Estimated by a model fitted to DFT

HfZrO4(001) (P-1) [baddeleyite (001)] with an ErMg(110) (Pm-3m) overlayer was studied in estimated r²SCAN+rVV10 (remark: this method failed a lab check: work of separation), where its work of separation equals 2.23 J/m².
Pm-3m YMg(111) on Fm-3m LaMg3(111) was studied in estimated r²SCAN+rVV10, where its work of separation equals 2.52 J/m².
Hf(0001) (P6_3/mmc) with an AlB2(10-11) (P6/mmm) overlayer was studied in estimated r²SCAN+rVV10, where its work of separation equals 4.44 J/m².
Within estimated r²SCAN+rVV10, Ba3As2O8(0001) (R-3m) with a Zr3Al3C5(0001) (P6_3/mmc) overlayer (remark: this method failed a lab check: work of separation) is found to have a work of separation of 0.76 J/m².
NbN(001) with a Ce(001) overlayer was studied in estimated r²SCAN+rVV10 (remark: this method has passed no lab check, and failed one on pairs that react), where its work of separation equals 2.35 J/m².
Pm-3m TbZn(110) on P-3m1 TiSe2(0001) was studied in estimated r²SCAN+rVV10, where its work of separation equals 1.8 J/m².
Within estimated r²SCAN+rVV10, Pd4S(100) (P-42_1c) with a Pt2B(10-10) (P6_3/mmc) overlayer is found to have a work of separation of 3.56 J/m².
AgCuS(110) (Cmcm) with a Pt(100) (Fm-3m) overlayer was studied in estimated r²SCAN+rVV10 (remark: this method failed a lab check: work of separation), where its work of separation equals 2.41 J/m².
Within estimated r²SCAN+rVV10, Co2Si(001) (Pnma) with a TaP(001) (I4_1md) overlayer is found to have a work of separation of 4.62 J/m².
Within estimated r²SCAN+rVV10, Mg(0001) (P6_3/mmc) with a Sc2C(01-11) (P-3m1) overlayer is found to have a work of separation of 1.52 J/m².
LaSb(100) (Fm-3m) with a TaTe4(110) (P4/mcc) overlayer was studied in estimated r²SCAN+rVV10, where its work of separation equals 0.54 J/m².
R-3m LiPb(01-12) on Fm-3m NaF(100) was studied in estimated r²SCAN+rVV10 (remark: this method failed a lab check: work of separation), where its work of separation equals 0.39 J/m².
Within estimated r²SCAN+rVV10, LaMg(100) (Pm-3m) with a ZrSi2(010) (Cmcm) overlayer is found to have a work of separation of 3.03 J/m².
Within estimated r²SCAN+rVV10, Pm-3n Mo3Si(111) on R3m Sb2TeSe2(0001) (remark: this method failed a lab check: work of separation) is found to have a work of separation of 2.57 J/m².
Within estimated r²SCAN+rVV10, Ni3Sn4(001) (C2/m) with a ZrSi2(021) (Cmcm) overlayer is found to have a work of separation of 1.99 J/m².
Within estimated r²SCAN+rVV10, Rb2S3(110) (Cmc2_1) with a ZrSi2(010) (Cmcm) overlayer (remark: this method failed a lab check: work of separation) is found to have a work of separation of 1.51 J/m².
LaOF(101) (P4/nmm) with a Mg3Sb2(0001) (P-3m1) overlayer was studied in estimated r²SCAN+rVV10, where its work of separation equals 1.01 J/m².
Within estimated r²SCAN+rVV10, Fd-3m Fe3O4(111) on I-42d MgSiAs2(100) (remark: this method failed a lab check: work of separation) is found to have a work of separation of 1.81 J/m².
Within estimated r²SCAN+rVV10, BaS(100) (Fm-3m) with a W(100) (Im-3m) overlayer (remark: this method failed a lab check: work of separation) is found to have a work of separation of 1.43 J/m².
Within estimated r²SCAN+rVV10, MoO2(10-1) (P2_1/c) with a W2B(101) (I4/mcm) overlayer is found to have a work of separation of 3.09 J/m².
Within estimated r²SCAN+rVV10, Pm-3m Ti3AlC(110) on P63/mmc Ti2AlN(0001) is found to have a work of separation of 4.32 J/m².
Within estimated r²SCAN+rVV10, BN(0001) (P6_3/mmc) with a CaWO4(001) (I4_1/a) overlayer is found to have a work of separation of 0.34 J/m².
AgMg(110) on CoO-ended PtCoO2(01−11) (delafossite structure) was studied in estimated r²SCAN+rVV10 (remark: this method has passed no lab check, and failed one on pairs that react), where its work of separation equals 2.31 J/m².
I41/amd Mo2N(001) on I4/mmm NbGa3(001) was studied in estimated r²SCAN+rVV10, where its work of separation equals 3.16 J/m².
Within estimated r²SCAN+rVV10, Ru7B3(0001) (P6_3mc) with a K(100) (Im-3m) overlayer is found to have a work of separation of 1.48 J/m².
Within estimated r²SCAN+rVV10, Co2MnSn(110) (Fm-3m) with a FeCo(110) (Pm-3m) overlayer is found to have a work of separation of 4.77 J/m².
Fm-3m NaCl(110) on P63/mmc YSF(10-10) was studied in estimated r²SCAN+rVV10, where its work of separation equals 0.57 J/m².
Within estimated r²SCAN+rVV10, RuAl2(111) (Fddd) with a V3B2(100) (P4/mbm) overlayer (remark: this method failed a lab check: work of separation) is found to have a work of separation of 4.06 J/m².
Within estimated r²SCAN+rVV10, Fe(110) (Im-3m) with a TaSe3(10-1) (P2_1/m) overlayer is found to have a work of separation of 1.62 J/m².
Within estimated r²SCAN+rVV10, P-3m1 PtSe2(0001) on P21/c SrNb2O6(011) (remark: this method failed a lab check: work of separation) is found to have a work of separation of 0.34 J/m².
Within estimated r²SCAN+rVV10, ZrW2(110) (Fd-3m) with a Hf5Si3(10-10) (P6_3/mcm) overlayer is found to have a work of separation of 6.17 J/m².
Ta3B2(111) (P4/mbm) with a Cu3Au(111) (Pm-3m) overlayer was studied in estimated r²SCAN+rVV10, where its work of separation equals 3.8 J/m².